# A fitted model's guesses for materials that may not exist (not first-principles results)

According to ML-r²SCAN, the Sc3Cd/a-HfO2 interface (remark: a learned potential made the glass; this method failed a lab check) has an effective work function of 3.34 eV.